Estimates, from a fitted model

Al0.3895Nb0.0205In0.05Ga0.54N's ML-estimated dielectric constant ε_∞ is 4.97.